amorphous Si-Sr-O-N (cation ratio Si:Sr = 88:12, N/(N+O) = 0.05) by ML-r2SCAN+rVV10 (remark: a learned potential made the glass) => Young's modulus (Y) 71 GPa